Surrogate-model predictions

Task: estimate the estimated r2SCAN result for In(i) carrying total charge +1 in zinc-blende ZnSe.
Answer: migration barrier 0.95 eV